Surrogate-model predictions for materials that may not exist (not first-principles results)

hexagonal CaCu4Ni [No. 187], neutral V_Ca, Ca-rich limit by ML-DFT (r2SCAN) -> formation enthalpy 2.99 eV
orthorhombic Al2Cu3Gd [No. 65] by ML-DFT (r2SCAN) -> K_0 112 GPa
monoclinic Cu7FeSe11V2 [No. 11], interstitial Cu diffusion, ion charge: 2, path: the easiest by ML-HSE06 on a learned potential's paths -> activation barrier for hopping 0.27 eV
cubic BIr [No. 198] by ML-DFT (r2SCAN) -> electronic part of the relative permittivity (ε_el) 26.6